Formula & Space group & System & Method & Remark & Result \\
\hline
La5AlS4 & #122 & - & ML-r2SCAN meta-GGA & - & phonon-limited resistivity at 300 K 54 μΩ cm \\
LiBaTaReO6 & #131 & (101) face & ML-r2SCAN meta-GGA & - & ionization energy 3.12 eV \\
Ra(O2)F3 & P-1 & - & ML-r2SCAN+rVV10 & without LO-TO splitting & top optical phonon 1810 cm-1 \\
AlxGa1−xN (x = 0.3125)–MgxZn1−xO (x = 0.125) heterointerface on GaN(10−10) & - & - & ML-HSE06+SOC & this method failed a lab check & electron barrier from the first layer into the second -0.52 eV \\
Te in Cu at 500 K & - & - & ML-r2SCAN meta-GGA & - & free energy of segregation to grain boundaries -0.96 eV \\
Hf3Ti2Zn & #65 & - & ML-r2SCAN meta-GGA & - & predicted band gap 0.00 eV \\
yttrium vanadate (YVO4) & #141 & Nd-on-Y substitution (Nd(Y)), at the allowed chemical potentials that minimize its formation energy & ML-r2SCAN with HSE06 band edges & further charges may be stable & formation energy with Fermi level in mid gap 0.21 eV \\
BaNiAs2Ga & P21/c & - & ML-r2SCAN meta-GGA & - & plasma frequency 2.62 eV \\
BiAlxSc1−xO3 (x = 0.5)–NaSbO3 heterointerface on SrHfO3(001) & - & - & an ML model of a dielectric-dependent hybrid+SOC & this method failed a lab check & electron barrier from the first layer into the second -1.62 eV \\
GeNb(PO4)3 & #161 & P vacancy (V(P)) & ML-HSE06 hybrid DFT & further charges may be stable & transition level above valence band (+1/0) 2.10 eV \\
a-Ge5H81P4Ta10 & - & - & ML-r2SCAN meta-GGA & a learned potential made the glass; the modulus is about 15% above a fully relaxed glass's & Young's modulus 65 GPa \\
a-Si0.78Sc0.14Ti0.04Al0.04OxNy (N/(N+O) = 0.37) & - & - & ML-r2SCAN meta-GGA & a learned potential made the glass & formation energy -2.26 eV/atom \\
SrGeO3–AgTaO3 heterointerface on LaAlO3(001) & - & - & an ML model of a dielectric-dependent hybrid+SOC & this method failed a lab check & hole barrier from the first layer into the second -0.76 eV \\
ZrPdSe4 homobilayer & - & - & ML-r2SCAN+rVV10 & this method failed a lab check & work of separation 0.339 J/m² \\
Hf3AlN & #63 & - & ML-r2SCAN meta-GGA & - & phonon-limited resistivity at 300 K 28.7 μΩ cm \\
silver gallium disulfide (AgGaS2) & #33 & Ga vacancy (V(Ga)) & ML-r2SCAN with HSE06 band edges & further charges may be stable & transition level above valence band (0/-1) 0.95 eV \\
K3Ba2NpO6 & #12 & - & ML-r2SCAN+U & - & energy of formation -2.63 eV/atom \\
amorphous Fe61B21Co18 & - & - & ML-r2SCAN meta-GGA & a learned potential made the glass & density 7.54 g/cm³ \\
Sc6AlBS12 & #164 & - & ML-r2SCAN meta-GGA & without LO-TO splitting & top optical phonon 596 cm-1 \\
Mg4SnAs4 & #62 & C-on-As substitution (C(As)) & ML-r2SCAN+rVV10 with HSE06 band edges & further charges may be stable & transition level above valence band (0/-1) 0.00 eV \\
amorphous Si48S31Zn21 oxide & - & - & ML-r2SCAN+rVV10 & a learned potential made the glass & formation energy -2.39 eV/atom \\
C8H16F4O2Te & #2 & - & ML-r2SCAN+rVV10 & - & mean electron mass 6.9 m_e \\
Sr2MgUGa & #40 & - & ML-r2SCAN meta-GGA & - & bulk modulus 29.2 GPa \\
tetragonal BaS3 (100) on a trigonal Mg4Nb2O9 (0001) substrate & - & - & ML-r2SCAN+rVV10 with HSE06 band edges & - & valence offset (film less substrate) 1.39 eV \\
CsLu(CO3)2 & #15 & (112) face, from the bulk band edges & ML-HSE06 hybrid DFT & - & ionization energy 7.64 eV \\
BaPbGeO4 & P212121 & - & ML-r2SCAN+rVV10, without spin-orbit coupling, over all directions & - & mean electron mass 1.42 m_e \\
cubic RuSi (110) on a cubic InP (110) substrate & - & - & ML-r2SCAN+rVV10 with HSE06 band edges & - & valence offset (film less substrate) 1.00 eV \\
amorphous As67Al29Sc4 oxynitride with 14% N & - & - & ML-r2SCAN meta-GGA & a learned potential made the glass & formation energy -2.07 eV/atom \\
ScGaS3 & Pnma & (001) surface, from the bulk band edges & ML-HSE06 hybrid DFT & - & ionization energy 7.04 eV \\
GaAl3N4 & Pmn21 & (010) surface & ML-r2SCAN+rVV10 & - & surface energy 2.44 J/m2 \\
Ni2In3/c-BN (110) metal-semiconductor junction & - & - & ML-r2SCAN with HSE06 band edges & this method failed a lab check & electron barrier 2.40 eV \\
Cu6MnTaSe8 & F-43m & - & ML-r2SCAN meta-GGA & - & bulk modulus 38.2 GPa \\